monoclinic Cr22N29 (C2/m), (001) facet by ML-DFT (r2SCAN) -> r²SCAN adsorption energy of H -1.00 eV